Rough figures, taken from calculations and perturbed at random.

Evaluating the E_seg (relative to bulk GaAs) for C in place of As at the interface of In0.25Ga0.75As on GaAs(001) (1.56×10¹⁴ per cm²) with approximate HSE06 gives 0.0 eV.
Applied to a germanium divacancy in zinc blende Si₀.₅Ge₀.₅ (an ordered alloy) (remark: v_Ge–v_Ge(-1) can rearrange into a lower defect; v_Ge–v_Ge(-2) can rearrange into a lower defect; a lower state of v_Ge–v_Ge(-2) may be missing), approximate HSE06 gives the charge-state transition level (2−/−) under the CBM as about 0.73 eV.
Approximate r2SCAN with HSE06 band edges | Ti₂AlC on c-BN(001) (remark: this method failed its lab check) | hole injection barrier | about 3.21 eV
Based on approximate HSE06, the binding energy for neutral pair from neutral constituents (positive if bound) for B on Ge's site next to interstitial Li in diamond-cubic Ge (Fd-3m) is estimated at about 1.6 eV.
For B for Si in the film (site 2, with 4 Ti and 4 Si as neighbours) at a contact of amorphous Ti0.50Si0.50 on Si, sample 3, the change in electron Schottky barrier height at the approximate HSE06 (VASP, unrelaxed, k points: 2) level of theory is 0.12 eV.
The value we adopt for the approximate r2SCAN+rVV10 with HSE06 band edges VBO (film − the substrate) of P42/mnm FeGa3(101) on F-43m BP(110) is 0.3 eV.
Density functional theory with approximate r2SCAN puts the charge-state transition level (2−/−) referenced to the VBM for Si on Y's site next to Zr on Y's site in cubic Y2O3 (Ia-3) at about 4.72 eV.
This section concerns the 2D heterostructure Mo₀.₅W₀.₅S₂/HfS₂ (remark: this method failed a lab check: barrier for holes), whose VBO (bottom layer − the top layer) in approximate r2SCAN+rVV10 with HSE06 band edges is about -0.57 eV.
When vacancy-assisted diffusion of substitutional Zn on Mo sites in bcc molybdenum (Im-3m) is treated with approximate r2SCAN, the energy of the highest saddle point for an impurity jump is 0.71 eV.
In the approximate HSE06 description of a complex of substitutional N and substitutional Zn in diamond cubic silicon (Fd-3m), the binding energy for EF = Ev + Eg/2 (positive if bound) is 2.0 eV.
Note that the approximate r2SCAN Qd for vacancy-assisted diffusion of substitutional Mg on Al sites in fcc aluminum (Fm-3m) is about 0.80 eV.
Density functional theory with approximate HSE06 puts the binding energy for neutral pair from neutral constituents (positive if bound) for a boron–nitrogen divacancy in BN (boron nitride) (F-43m) (remark: v_N can rearrange into a lower defect) at 5.04 eV.
Evaluating the binding energy for (Ge_Zr-Si_Zr)⁰ from Ge_Zr⁰ + Si_Zr⁰ (positive if bound) for Ge on Zr's site next to Si on Zr's site in monoclinic ZrO2 (P21/c) with approximate HSE06 gives 0.5 eV.
The Em (3D) obtained with approximate r2SCAN for vacancy-assisted diffusion of substitutional Fe on In sites in bixbyite indium sesquioxide (Ia-3, triply negative, unpaired electrons: 5) is about 2.0 eV.
For AuCu₃ on CdSe(10-10) (remark: this method failed its lab check), we find the approximate r2SCAN with HSE06 band edges hole injection barrier to be 1.3 eV.
Density functional theory with approximate r2SCAN puts the E(Ga site, 1st atomic layer of GaN) − E(main interface site) for Mg_Al or Mg_Ga at the Al₀.₂₅Ga₀.₇₅N/GaN(0001) interface (2.85×10¹⁴ per cm²) at about 0.00 eV.
Based on approximate HSE06 + spin-orbit coupling, the change in electron Schottky barrier height for Se for Ge in the film (site 6, with 7 Ti and 2 Si as neighbours) at a contact of amorphous Ti0.62(Si,Ge)0.38 on Si0.5Ge0.5, sample 4 is estimated at 0.0 eV.
